README: all listed values are machine-learned estimates of what the stated method would give and should not be cited as calculations or measurements. Some random noise has been added.

Checked the estimated HSE06 overall binding energy for a complex of one vacancy and one Be and three Mg on adjoining lattice sites in silicon (remark: all defects neutral) and got about 6.0 eV.
For a defect pair in ZrO2 with a single S interstitial next to Zn occupying one Zr site, the estimated HSE06 neutral complex binding energy is 2.97 eV.
If you need the neutral binding energy (referenced to the two isolated neutral defects, positive if pairing is favoured) for the nearest-neighbour configuration of substitutional Ni on the Ge site and the Au_Si substitutional defect in SiGe, ordered as zinc blende (the real alloy is random), estimated HSE06 gives 0.54 eV.
In the estimated r2SCAN description of the Rh(111)/ZrO2(-111) (baddeleyite structure) interface with an amount of Al equivalent to 0.55 ML (remark: not checked against measurements), the relaxed interfacial work of separation is 1.4 J/m2.
The estimated HSE06 prediction for the neutral binding energy (referenced to the two isolated neutral defects, positive if pairing is favoured) of one Zr atom in place of a host Si atom and the S-on-Si substitution side by side in silicon is 1.8 eV.
Result for the Cr3Ga/Si(001) heterointerface hosting an interstitial O atom (remark: an idealized interface), estimated r2SCAN level, segregation energy (energy change on moving the dopant from inside the semiconductor to its most stable interface site): -0.9 eV.
The interface segregation energy (referenced to the dopant inside the semiconductor, negative if the best interface site attracts it) for the Li_i defect in the interfacial region of Nb/SiGe(110) (remark: an idealized interface), according to estimated r2SCAN, is about -1.38 eV.
Method: estimated r2SCAN; property: segregation energy (final minus initial energy as the dopant leaves the semiconductor interior for the best interface site); structure: Bi occupying one Si site placed at the CoSi-on-Si(111) interface (remark: an idealized interface); value: -1.5 eV.
With estimated HSE06, the neutral-pair binding energy for germanium containing the Co interstitial and a single Au interstitial as nearest neighbours is 0.9 eV.
Result for a monovacancy with four B substituted in its first shell in Ge with a single Ti interstitial attached (remark: all defects neutral), estimated HSE06 level, stepwise interstitial binding energy: 4.22 eV.
Our estimated r2SCAN estimate of the best-site segregation energy for an interstitial W atom in the interfacial region of Mo2B/Si(001) (remark: an idealized interface) is -2.8 eV.
[estimated r2SCAN+rVV10] The work of separation after relaxation for the Cu(111)/FeSi-type RhSi(001) interface after the addition of H at 10.3 atoms per nm² (remark: this method has passed no lab check, and failed one on pairs that react) is 1.5 J/m2.
